Machine-learning estimates, not calculations

sapphire (aluminium oxide), (Ta_Al + Va_O) complex
functional: surrogate HSE06 hybrid DFT
pair binding energy for (Ta_Al-Va_O)′ formed from Ta_Al′ + Va_O× (positive = bound): 2.58 eV

MgO (space group Fm-3m), Fe migration by the vacancy mechanism, rock-salt, on Mg's site, paired with a vacancy of Mg, charge 0
functional: surrogate r2SCAN meta-GGA
migration barrier: 2.64 eV

quartz (silicon dioxide) (space group P3_221), (Va_O + Cu_i) complex
functional: ML-predicted HSE06 hybrid DFT
remark: shallow levels aren't counted
(3+/1+) transition level above the valence band: 1.3 eV

3C-silicon carbide, Va_Si-mediated As_Si diffusion, +3 charge state
functional: ML-HSE06 hybrid DFT
migration barrier: 7.16 eV

wurtzite ZnO (space group P63mc), Br on O's site next to Cu on Zn's site
functional: ML-HSE06 hybrid DFT
remark: shallow levels aren't counted
(1+/0) donor level above the valence band: 2.15 eV

cubic boron arsenide (space group F-43m), (F_As + Va_As) complex
functional: ML-HSE06 hybrid DFT
remark: shallow levels aren't counted
(2+/1+) double donor level above the valence band: 0.02 eV

monoclinic zirconium oxide, (La_Zr + S_O) complex
functional: ML-estimated HSE06 hybrid DFT
pair binding energy for (La_Zr-S_O)′ formed from La_Zr′ + S_O× (positive = bound): 0.35 eV

indium(III) phosphide (InP), (Cd_In + Y_In) complex
functional: ML-estimated HSE06 hybrid DFT
pair binding energy for neutral pair from neutral constituents (positive = bound): 0.01 eV